At the ML-r2SCAN+rVV10 level, a titanium disulfide contact to single-layer zirconium trisulfide shows an unrelaxed work of adhesion of 0.27 J/m2.
At the ML-r2SCAN+rVV10 level, monolayer α-In2Se3 (tetrahedral In down) on Pd(100) shows an unrelaxed work of adhesion of 1.85 J/m2.
According to ML-r2SCAN+rVV10, a CuZn(110) contact to single-layer zirconium triselenide has an unrelaxed work of adhesion of 1.11 J/m2.
According to ML-r2SCAN+rVV10, a hafnium(10-10) contact to single-layer α-In2Se3 (octahedral indium down) has an unrelaxed work of adhesion of 6.14 J/m2.
According to ML-r2SCAN+rVV10, a cobalt(10-10) contact to single-layer germanium selenide has an unrelaxed work of adhesion of 3.07 J/m2.
At the ML-r2SCAN+rVV10 level, a thallium(0001) contact to single-layer platinum diselenide shows an unrelaxed work of adhesion of 0.59 J/m2.
At the ML-r2SCAN+rVV10 level, a tin(101) contact to single-layer zirconium nitride chloride shows an unrelaxed work of adhesion of 0.26 J/m2.
At the ML-r2SCAN+rVV10 level, monolayer PdSe2 on Ta2Se shows an unrelaxed work of adhesion of 0.37 J/m2.